VCr3Zn2C2 [Cmmm] was studied in ML-r2SCAN, where its formation energy from the elements equals -0.14 eV atom⁻¹.
Within ML-r2SCAN, MgLa₂CoO₅ [P4/mbm] is found to have a formation energy from the elements of -2.93 eV atom⁻¹.
Within ML-r2SCAN, Sc5HfRu6 [Immm] is found to have a formation energy from the elements of -0.63 eV atom⁻¹.
ZnAlCoO4 [Imma] was studied in ML-r2SCAN, where its formation energy from the elements equals -2.18 eV atom⁻¹.
Ta2Ru4CuGe [P4/mmm] was studied in ML-r2SCAN, where its formation energy from the elements equals -0.41 eV atom⁻¹.
Within ML-r2SCAN, Y₂Ga₂FeRh₂C₂ [P3̄m1] is found to have a formation energy from the elements of -0.52 eV atom⁻¹.
Within ML-r2SCAN, Hf₃Ti₁₀N₇ [I4̄2m] is found to have a formation energy from the elements of -1.48 eV atom⁻¹.
Within ML-r2SCAN, Hf₃Ti₉AlC₈ [I4/m] is found to have a formation energy from the elements of -0.86 eV atom⁻¹.
SrPt₂S₃ [P4₁2₁2] was studied in ML-r²SCAN+D4, where its formation energy from the elements equals -1.09 eV atom⁻¹.
Within ML-r²SCAN+rVV10, PbLaCuS₃ [Pnma] is found to have a formation energy from the elements of -1.35 eV atom⁻¹.
Within ML-r2SCAN, Y₂Ti₂CSb₂ [I4/mmm] is found to have a formation energy from the elements of -0.97 eV atom⁻¹.
Within ML-r²SCAN+rVV10, Y3TeC20 [P-3m1] is found to have a formation energy from the elements of -0.17 eV atom⁻¹.
Within ML-r²SCAN+rVV10, Ca₄InN [Cmcm] is found to have a formation energy from the elements of -0.73 eV atom⁻¹.
Within ML-r2SCAN, ZrCoAl₃ [I4/m] is found to have a formation energy from the elements of -0.46 eV atom⁻¹.
Within ML-r2SCAN, Cu₂MnGaBi₄ [I4̄] is found to have a formation energy from the elements of 0.08 eV atom⁻¹.
Within ML-r2SCAN, Ho₃O₃(AsO₄) [C2/m] is found to have a formation energy from the elements of -3.20 eV atom⁻¹.